Surrogate-model predictions

Within surrogate r2SCAN, Ga atom at an interstitial site with charge +1 in SnO2 (rutile) is found to have a long-range migration barrier of 0.53 eV. Within ML-predicted HSE06, a complex of a gold atom occupying a silicon site and an extra, interstitial chlorine atom in diamond cubic Si (Fd-3m) (remark: shallow levels aren't counted) is found to have a transition level below conduction band (+2/+1) of 1.13 eV. The Mg-on-Hf substitution paired with the Cr interstitial at nearest-neighbour distance in o-HfO2 (Pca21) was studied in ML-estimated HSE06 (remark: shallow levels aren't counted), where its -3/-4 thermodynamic level (from VBM) equals 5.71 eV. Within ML-predicted HSE06, the V_O-Ni_i complex in hexagonal La2O3 (P-3m1) is found to have a fixed-charge binding energy for v_O(0) + Ni_i(0) → v_O–Ni_i(0) of 0.62 eV. Within surrogate HSE06, one N atom in place of a host O atom with one Y atom in place of a host Si atom as its nearest neighbour in α-quartz SiO2 is found to have a binding energy (positive if they attract) (N_O(+1) + Y_Si(0) → N_O–Y_Si(+1)) of 2.36 eV. B on Ga's site next to interstitial vanadium (V, which isn't a vacancy) in wurtzite GaN (P63mc) was studied in surrogate HSE06 (remark: shallow levels aren't counted), where its transition level ε(+1/0) measured from the VBM equals 3.03 eV. Within ML-HSE06, the 0 state of the Cr interstitial in orthorhombic Si2N2O is found to have an activation energy for migration of 0.38 eV. Within ML-predicted HSE06, the S_C substitutional defect as a nearest neighbour of In at a site normally held by C in 3C-SiC is found to have an energy gain upon In_C(+1) + S_C(+2) → In_C–S_C(+3) of -0.54 eV. Within ML-predicted HSE06, a vacancy on the Zr site next to an extra, interstitial N atom in monoclinic ZrO2 (P21/c) (remark: shallow levels aren't counted) is found to have a -3/-5 level below the conduction band minimum of 1.24 eV. Zn at a site normally held by Ge and one Ga atom in place of a host Ge atom side by side in Ge-I was studied in ML-estimated HSE06, where its fixed-charge binding energy for Ga_Ge(-1) + Zn_Ge(-2) + 2 h⁺ → Ga_Ge–Zn_Ge(-1) equals -0.11 eV. Within ML-HSE06, a defect pair of a vanadium interstitial defect and a bromine-on-oxygen substitution in monoclinic gallium(III) oxide is found to have a pairing energy for Br_O^+ + vanadium_i^2+ ⇌ (Br_O–vanadium_i)^3+ (isolated defects minus complex) of -0.79 eV. The interstitial O atom in the -2 charge state in C (Fd-3m) (diamond-cubic) was studied in estimated r2SCAN, where its migration energy equals 2.47 eV.